| formula | symmetry | functional | largest atomic moment [μB] |
|---|---|---|---|
| tungsten molybdenum manganese boride W2MoMn3B4 | Amm2 | ML-r2SCAN meta-GGA | 2.57 |
| Ti-Co-Rh compound Ti2CoRh2 | R-3m | ML-r2SCAN meta-GGA | 1.58 |